Surrogate-model predictions

Q: What does surrogate HSE06 give for a vacancy of C next to interstitial Cr in C [Fd-3m] (remark: shallow levels aren't counted)?
A: The depth of the -1/-2 level below the CBM is 0.09 eV.